Machine-learning estimates for possibly hypothetical materials

When a Cl dopant on an O site (Cl_{O}) in SrW2TeO9 (space group P21, monoclinic) is calculated with ML-DFT-HSE06 (remark: further charges may be stable), the transition level above valence band (0/-1) is 4.10 eV.